Surrogate-model predictions

ML-predicted HSE06 run on 2H-WS2, complex of substitutional Sn on the W site and the In_W substitutional defect at nearest-neighbour separation finished: complex binding energy with E_F at the valence band's top = -0.05 eV